Estimates from a network trained on simulations for materials that may not exist

Compound & Functional & Remark & Static k value \\
\hline
amorphous aluminum gallium tin oxide (Ga/(Al+Ga+Sn) = 0.44, Sn/(Al+Ga+Sn) = 0.05) & ML-r²SCAN & a learned potential made the glass & 10 \\